Estimates, from a fitted model

For each compound: ML-estimated polycrystalline Young's modulus [GPa]; ML-estimated Debye temperature Θ_D [kelvin]; ML-estimated volume per atom [Å³]; ML-estimated thermal conductivity κ [W/(m K)]; ML-estimated bulk modulus [GPa]
Hf0.3V0.7N: 354 590 9.7 12 263
Ho2CaFe2O7: 198 470 11.8 3.6 171
Ta0.04Nb0.96C: 478 770 11.0 59 302
K24Si136: 127 490 20 15 83
Zr3GeC2: 282 560 15.0 27 177
Dy2Cr2S3: 112 310 19.0 2.6 81
Ti4In0.01Al0.99N3 [No. 194]: 314 750 11.3 10 217
Pr2Mn17Ir0.2655C1.5045 [R-3m]: 161 360 13.9 2.9 110
Ge2I2O: 23.3 150 29 1.0 16.4
HfZr4CN4: 404 550 12.2 50 240
BaSrBeP2: 75 300 25 1.6 48.9
InGe: 52 200 25 17 48.5
Ni4As: 163 340 11.5 14 176
Ho2SrGa2O7: 196 470 12.5 2.7 160
SrMg4Co2N4: 147 480 13.9 3.7 91
Eu5Si0.8Ge3.2: 65 210 28 1.1 45.0
Hf0.4Nb0.6B2: 541 760 9.2 90 274
Hg8Pb3: 16.2 75 25 16 36.0
Ho2MgSi2: 153 390 21 17 83
CoFeRu: 215 410 12.5 53 210
H13Zn126: 101 310 14.3 60 67
WN0.1O2.9: 158 370 13.9 4.2 116
La7P6: 98 290 27 2.6 87
Hf0.6Zr0.4B2: 536 780 10.0 110 247